A fitted model's guesses for materials that may not exist (not calculations)

We ran ML-r²SCAN+rVV10 on amorphous Zr66Si19Hf15 oxide (remark: a learned potential made the glass) and found that its mass density ρm is 5.5 g/cm³.
We ran ML-r²SCAN+rVV10 on melt-quenched amorphous tin gallium indium titanium oxide (Sn0.27Ga0.28In0.25Ti0.2O1.735) (remark: a learned potential made the glass) and found that its mass density ρm is 5.9 g/cm³.
When melt-quenched amorphous zirconium tantalum germanium tellurium oxide (Zr0.54Ta0.35Ge0.06Te0.05O2.175) is calculated with ML-r²SCAN+rVV10 (remark: a learned potential made the glass), the mass density ρm is 6.3 g/cm³.
We ran ML-r²SCAN+rVV10 on amorphous Zr28Se59Te13 (remark: a learned potential made the glass) and found that its mass density ρm is 5.1 g/cm³.
We ran ML-r²SCAN+rVV10 on melt-quenched amorphous Se-Si-P (22 at.% Si and 8 at.% P, balance Se) (remark: a learned potential made the glass) and found that its mass density ρm is 3.5 g/cm³.
We ran ML-r²SCAN+rVV10 on amorphous Hf51Ti32Ta17 oxide (remark: a learned potential made the glass) and found that its mass density ρm is 7.6 g/cm³.
We ran ML-r²SCAN+rVV10 on melt-quenched amorphous CaSiON (23.1 at.% Ca, 20.5 at.% Si, 40.6 at.% O and 15.8 at.% N) (remark: a learned potential made the glass) and found that its mass density ρm is 2.9 g/cm³.
We ran ML-r²SCAN+rVV10 on melt-quenched amorphous hafnium silicon boron magnesium oxide (Hf0.47Si0.24B0.2Mg0.09O1.81) (remark: a learned potential made the glass) and found that its mass density ρm is 5.9 g/cm³.
We ran ML-r2SCAN on a-Fe-C-Zr (17 at.% C and 12 at.% Zr, balance Fe) (remark: a learned potential made the glass) and found that its mass density ρm is 7.3 g/cm³.
When melt-quenched amorphous zirconium lutetium oxide (Zr0.64Lu0.36O1.82) is calculated with ML-r²SCAN+rVV10 (remark: a learned potential made the glass), the mass density ρm is 6.8 g/cm³.
When melt-quenched amorphous ZrLaAlSiON (25.5 at.% Zr, 6.4 at.% La, 4.8 at.% Al, 3.2 at.% Si, 32.5 at.% O and 27.7 at.% N) is calculated with ML-r²SCAN+rVV10 (remark: a learned potential made the glass), the mass density ρm is 5.3 g/cm³.
When melt-quenched amorphous Se-Bi-S (40 at.% Bi and 9 at.% S, balance Se) is calculated with ML-r²SCAN+rVV10 (remark: a learned potential made the glass), the mass density ρm is 6.3 g/cm³.
We ran ML-r²SCAN+rVV10 on melt-quenched amorphous SiZrAlON (27.8 at.% Si, 6 at.% Zr, 6 at.% Al, 27.7 at.% O and 32.5 at.% N) (remark: a learned potential made the glass) and found that its mass density ρm is 3.3 g/cm³.
We ran ML-r²SCAN+rVV10 on melt-quenched amorphous WBON (20.8 at.% W, 8.9 at.% B, 59.8 at.% O and 10.6 at.% N) (remark: a learned potential made the glass) and found that its mass density ρm is 5.5 g/cm³.
We ran ML-r²SCAN+rVV10 on melt-quenched amorphous hafnium phosphorus titanium aluminum oxide (Hf0.46P0.36Ti0.09Al0.09O2.135) (remark: a learned potential made the glass) and found that its mass density ρm is 5.5 g/cm³.
We ran ML-r²SCAN+rVV10 on melt-quenched amorphous S-Na (24 at.% Na, balance S) (remark: a learned potential made the glass) and found that its mass density ρm is 2.5 g/cm³.